Machine-learning estimates, not calculations

ML-estimated r2SCAN run on CdTe, C_int(+2), zinc-blende finished: long-range migration barrier = 0.77 eV
ML-estimated r2SCAN run on YF3 [Pnma], mobile interstitial Au with charge -1, orthorhombic finished: hopping barrier for long-range diffusion = 0.92 eV
ML-estimated r2SCAN run on ZrO2, Se_O-V_O pair in charge state -2, monoclinic finished: migration barrier = 3.1 eV
ML-r2SCAN run on zinc-blende ZnSe, +2 state of interstitial Ni finished: activation energy for migration = 0.53 eV
ML-estimated r2SCAN run on BAs, interstitial Cr atom [+1], zinc-blende finished: activation energy for migration = 2.11 eV
estimated HSE06 run on germanium, Ru substituting Ge and migrating via a Ge vacancy in the +2 charge state finished: activation energy for migration = 1.74 eV
estimated r2SCAN run on HfO2 [P21/c], interstitial Sr atom in the +2 charge state, monoclinic finished: migration barrier = 2.47 eV
ML-estimated r2SCAN run on wurtzite GaN, Ru atom at an interstitial site in the +1 charge state finished: kinetic barrier to long-range diffusion = 1.22 eV
ML-r2SCAN run on GeO2, Mo interstitial in charge state +4, α-quartz finished: migration barrier = 1.41 eV
ML-r2SCAN run on Si [Fd-3m], Br(i) [-1], diamond-cubic finished: activation energy for migration = 1.02 eV
surrogate HSE06 run on 3C-SiC, S_C + V_C complex with charge 0 finished: activation energy for migration = 4.29 eV
ML-predicted r2SCAN run on TiO2, +2 state of mobile interstitial Zr, anatase finished: kinetic barrier to long-range diffusion = 1.26 eV
ML-estimated HSE06 run on AlAs [F-43m], Ga migration by the interstitial mechanism, zinc-blende, charge +1 finished: migration barrier = 1.26 eV